Learned estimates of DFT results for materials that may not exist (not first-principles results).

[ML-r2SCAN] hexagonal Zn10Ra4Ba6Sb10O5 (P63/mmc, No. 194): ab-plane effective electron mass = 0.30 m_e
[ML-r2SCAN+rVV10] Fr2O (R-3m): ab-plane effective electron mass = 0.263 m_e
[ML-r2SCAN+rVV10] Mg2TeS (I-42d): ab-plane effective electron mass = 0.248 m_e
[ML-r2SCAN+rVV10] tetragonal PbBaBr4 (P4/mmm, No. 123): ab-plane effective electron mass = 0.32 m_e
[ML-r2SCAN+U] Rb2UMoO6 (I4/mmm): ab-plane effective electron mass = 2.35 m_e
[ML-r2SCAN] Ba2ZnP2 (P3m1): ab-plane effective electron mass = 0.51 m_e
[ML-r2SCAN] NaPrTiO4 (P4/mmm): ab-plane effective electron mass = 0.56 m_e
[ML-r2SCAN+U+rVV10] tetragonal NaMnCsCl6 (P4mm, No. 99): ab-plane effective electron mass = 2.34 m_e